Estimates, from a fitted model

Columns: ML-estimated refractive index; ML-estimated ion-clamped dielectric constant; ML-estimated formation enthalpy [eV/atom]; ML-estimated atomic volume [Å³/atom]
CrBr: 2.38 5.3 -0.68 23
NH₄NbO₃: 1.88 3.6 -1.39 9.3
Ga0.16Al1.84O3: 1.78 3.1 -3.38 8.8
CoBr₃ (cobalt tribromide): 2.37 5.2 -0.59 26
CoInB₂O₆ (R3̄, rhombohedral): 1.97 3.8 -2.17 9.3
Cu4AgP3O12 (C2/c): 1.94 3.7 -1.70 11.3
GaHSb₂: 3.91 14 -0.04 23
GeTa₂S₇: 2.89 9 -0.82 23
V1.2As0.8O5: 2.15 4.4 -1.94 12.1
Bi₃Ni₃V₃BeSe₁₆: 3.60 12 -0.51 23
GdLiSi₂O₆ (C2/c, monoclinic): 1.70 3.0 -3.30 11.6
Hg₃PtSe₂Cl₆: 2.25 5.0 -0.61 26
Cu₂SnO₄: 2.33 5.1 -1.25 11.1
Tl2PdBr6: 2.62 6.4 -0.65 30
FeRbCs₃Cl₆ (R3̄c, rhombohedral): 1.61 2.6 -1.98 33
K₀.₉₃Na₀.₀₇FeSe₂O₈: 1.79 3.3 -1.21 14.7
Nd5Al3O12: 1.93 3.7 -3.69 14.0
Na₃PO₄ (sodium orthophosphate): 1.50 2.3 -2.51 12.4
Ga₀.₉₈₆₆Ta₀.₁₂₃₄Sb₀.₃₇Nb₀.₅Cr₀.₀₂O₄: 2.11 4.3 -2.34 11.3
Ca₀.₁₄₇₇Pb₀.₄₄₃₂Cd₀.₂₇₇Sr₀.₁₃₂F₂: 1.64 2.7 -2.87 15.1
NaH₀.₁F₀.₉: 1.32 1.7 -2.76 12.6
BeGe₀.₉Sn₀.₁Sb₂: 3.94 14 0.00 25
CuTiO₃ (copper(II) titanate): 2.30 4.9 -2.30 11.0
CaLa₂Ba₂Te₂O₁₂: 1.94 3.8 -2.75 14.8